Machine-learning estimates for possibly hypothetical materials (not simulated directly):

- Hf2PtAg (P4/mmm): ML-DFT-r2SCAN reflectance (dip in reflectance) 29 %